# ML estimates for possibly hypothetical materials (not first-principles results)

Crystal & Symmetry & Theory & Remark & Result \\
\hline
Ba0.5Ca0.5TiO3/K0.5Ag0.5Nb0.75Sb0.25O3 on K0.5Ag0.5TaO3(001) & - & an ML model of a dielectric-dependent hybrid+SOC & this method failed a lab check & valence band step from the second layer to the first layer 0.10 eV \\
Ge2Se3 & R-3m, No. 166 & ML-r²SCAN+rVV10 & without LO-TO splitting & highest phonon wavenumber at q = 0 (without LO–TO splitting) 256 cm⁻¹ \\